A fitted model's guesses for known or invented materials:

We ran ML-r²SCAN+U, with HSE06's ε∞ on normal spinel cobalt gallate and found that its static ε_r is 10.2.

We ran ML-r²SCAN on ordered Rb0.5Li0.5NH2 in #44 and found that its static ε_r is 7.3.